Rough figures, taken from calculations and perturbed at random

formula; space group; system; theory; remark; result
4H-carborundum; P63mc; Al_Si-O_i associate; approximate HSE06; -; Eb for (Al_Si-O_i)^3- formed from Al_Si^- + O_i^2- (positive = bound) -0.77 eV
sinoite (disilicon dinitride oxide); -; C_N-H_i associate; approximate HSE06; -; Eb for neutral defects (positive = bound) 4.98 eV
α-quartz silicon(IV) oxide; P3221; Al_Si-K_i associate; approximate HSE06; "the host may rearrange around Al_Si–K_i(-2); some electrons of Al_Si–K_i(-2) may be the host's own; the host may rearrange around K_i(-1)"; Eb for (Al_Si-K_i)^2- formed from Al_Si^- + K_i^- (positive = bound) -0.15 eV
sapphire (aluminum(III) oxide); -; H_i-O_i associate; approximate HSE06; the host may rearrange around H_i–O_i(-3); Eb for (H_i-O_i)^3- formed from H_i^- + O_i^2- (positive = bound) -0.19 eV